Learned estimates of DFT results for known or invented materials

Interstitial S in DyNbO4 in I41/a was studied in an ML model of the study of a defect (r²SCAN, against HSE06's band edges) (remark: further charges may be stable), where its defect formation energy E_f (EF at midgap, most favorable chemical potentials) equals 4.09 eV.
O vacancy in Sc2W3O12 in Pbcn (in the growth that favours it most) was studied in ML-r²SCAN with HSE06 band edges (remark: further charges may be stable), where its formation energy for EF in the middle of the band gap equals 1.51 eV.
Within an ML model of the study of a defect (r²SCAN, against HSE06's band edges), interstitial Cr in ScPO4 in Cmcm (remark: further charges may be stable) is found to have a defect formation energy E_f (EF at midgap, most favorable chemical potentials) of 2.06 eV.
Interstitial H in Sr9Sn3O2 in P-3m1 was studied in an ML model of the study of a defect (r²SCAN, against HSE06's band edges) (remark: further charges may be stable), where its defect formation energy E_f (EF at midgap, most favorable chemical potentials) equals 0.15 eV.
F on O's site in Ca3In2Si3O12 in Ia-3d (in the growth that favours it most) was studied in ML-r²SCAN with HSE06 band edges (remark: further charges may be stable), where its formation energy for EF in the middle of the band gap equals 0.36 eV.
A C interstitial in lead diselenite (PbSe2O5) in P21/c (defect formation energy minimized over growth conditions) was studied in ML-r²SCAN with HSE06 band edges (remark: further charges may be stable), where its formation energy for EF in the middle of the band gap equals 3.46 eV.
Within an ML model of the study of a defect (r²SCAN, against HSE06's band edges), a H interstitial in ZnBeSe2 in Cm (remark: further charges may be stable) is found to have a defect formation energy E_f (EF at midgap, most favorable chemical potentials) of 2.06 eV.
Fe vacancy in Ga6Fe3SiTe2S12 in P-1 (in the growth that favours it most) was studied in ML-r²SCAN with HSE06 band edges (remark: further charges may be stable), where its formation energy for EF in the middle of the band gap equals 0.63 eV.
Within ML-r²SCAN with HSE06 band edges, a N-for-Sb substitution in lithium tetrathioantimonate (Li3SbS4) in Pmn21 (defect formation energy minimized over growth conditions) (remark: further charges may be stable) is found to have a formation energy for EF in the middle of the band gap of 3.38 eV.
Within an ML model of the study of a defect (r²SCAN, against HSE06's band edges), interstitial H in GaP in F-43m (remark: further charges may be stable) is found to have a defect formation energy E_f (EF at midgap, most favorable chemical potentials) of 2.34 eV.
A Zr-for-Nb substitution in Sr2GaNbO6 in I4/m (defect formation energy minimized over growth conditions) was studied in ML-r²SCAN with HSE06 band edges (remark: further charges may be stable), where its formation energy for EF in the middle of the band gap equals -0.80 eV.
A Ba-for-K substitution in KCu4AsS4 in P21 (defect formation energy minimized over growth conditions) was studied in ML-r²SCAN with HSE06 band edges (remark: further charges may be stable), where its formation energy for EF in the middle of the band gap equals 0.80 eV.
Within ML-r²SCAN with HSE06 band edges, an Al-for-Sn substitution in MgSn(BO3)2 in R-3 (defect formation energy minimized over growth conditions) (remark: further charges may be stable) is found to have a formation energy for EF in the middle of the band gap of 0.45 eV.
Within ML-r²SCAN with HSE06 band edges, a S-for-F substitution in zinc difluoride (ZnF2) in P42/mnm (defect formation energy minimized over growth conditions) (remark: further charges may be stable) is found to have a formation energy for EF in the middle of the band gap of 2.40 eV.
Ca on the Y site in CaY2ZrO6 in R3 (defect formation energy minimized over growth conditions) was studied in ML-r²SCAN with HSE06 band edges (remark: further charges may be stable), where its formation energy for EF in the middle of the band gap equals -0.53 eV.
Within an ML model of the study of a defect (r²SCAN, against HSE06's band edges), a N-for-Si substitution in silicon dioxide (SiO2) in P43212 (remark: further charges may be stable) is found to have a defect formation energy E_f (EF at midgap, most favorable chemical potentials) of 6.75 eV.
A Sc-for-Mg substitution in Mg2Sn2As3P in C2 (defect formation energy minimized over growth conditions) was studied in ML-r²SCAN+rVV10 with HSE06 band edges (remark: further charges may be stable), where its formation energy for EF in the middle of the band gap equals 1.32 eV.
The As self-interstitial in InGaAs2 in P-4m2 (defect formation energy minimized over growth conditions) was studied in ML-r²SCAN+rVV10 with HSE06 band edges (remark: further charges may be stable), where its formation energy for EF in the middle of the band gap equals 2.58 eV.
A missing Ag atom in K5AgP2 in P63/mmc (defect formation energy minimized over growth conditions) was studied in ML-r²SCAN with HSE06 band edges (remark: further charges may be stable), where its formation energy for EF in the middle of the band gap equals 0.74 eV.
A missing S atom in ZnBS2 in P-43m was studied in an ML model of the study of a defect (r²SCAN+rVV10, against HSE06's band edges) (remark: further charges may be stable), where its defect formation energy E_f (EF at midgap, most favorable chemical potentials) equals 2.28 eV.
Within an ML model of the study of a defect (r²SCAN, against HSE06's band edges), a Hf-for-Ta substitution in alpha-bismuth orthotantalate (remark: further charges may be stable) is found to have a defect formation energy E_f (EF at midgap, most favorable chemical potentials) of -0.17 eV.
Within an ML model of the study of a defect (r²SCAN, against HSE06's band edges), a F-for-S substitution in zinc(II) sulfide (ZnS) in F-43m (remark: further charges may be stable) is found to have a defect formation energy E_f (EF at midgap, most favorable chemical potentials) of 0.98 eV.
A P-for-S substitution in LiCd2Pb2AlS6 in P21 was studied in an ML model of the study of a defect (r²SCAN+rVV10, against HSE06's band edges, with one trapped carrier's self-interaction removed) (remark: further charges may be stable), where its defect formation energy E_f (EF at midgap, most favorable chemical potentials) equals 0.92 eV.
Within an ML model of the study of a defect (r²SCAN, against HSE06's band edges, with one trapped carrier's self-interaction removed), an Al-for-Ti substitution in Li2Hf5Ti7FeO28 in I4mm (remark: further charges may be stable) is found to have a defect formation energy E_f (EF at midgap, most favorable chemical potentials) of 0.66 eV.
Within ML-r²SCAN with HSE06 band edges, S on Se's site in Ca2HgSe2S in Cmc21 (in the growth that favours it most) (remark: further charges may be stable) is found to have a formation energy for EF in the middle of the band gap of 0.10 eV.
Within an ML model of the study of a defect (r²SCAN, against HSE06's band edges, with one trapped carrier's self-interaction removed), a K-for-Sr substitution in SrO3 in Aea2 (remark: further charges may be stable) is found to have a defect formation energy E_f (EF at midgap, most favorable chemical potentials) of -0.69 eV.
Within an ML model of the study of a defect (r²SCAN+rVV10, against HSE06's band edges), a Si interstitial in Tl3La2YSe6 in C2/m (remark: further charges may be stable) is found to have a defect formation energy E_f (EF at midgap, most favorable chemical potentials) of 2.48 eV.
A La-for-Au substitution in Au3NbTe4 in P-43m (defect formation energy minimized over growth conditions) was studied in ML-r²SCAN+rVV10 with HSE06 band edges (remark: further charges may be stable), where its formation energy for EF in the middle of the band gap equals 2.98 eV.
Within ML-r²SCAN+rVV10 with HSE06 band edges, Fr on the Lu site in FrLuSe2 in R-3m (defect formation energy minimized over growth conditions) (remark: further charges may be stable) is found to have a formation energy for EF in the middle of the band gap of 1.88 eV.
Within an ML model of the study of a defect (r²SCAN+rVV10, against HSE06's band edges), a Sb-for-Sn substitution in MgBeSn2As4 in I-4 (remark: further charges may be stable) is found to have a defect formation energy E_f (EF at midgap, most favorable chemical potentials) of 0.77 eV.
Within an ML model of the study of a defect (r²SCAN, against HSE06's band edges), a S interstitial in scandium(III) molybdate (Sc2Mo3O12) in Ia-3d (remark: further charges may be stable) is found to have a defect formation energy E_f (EF at midgap, most favorable chemical potentials) of 2.18 eV.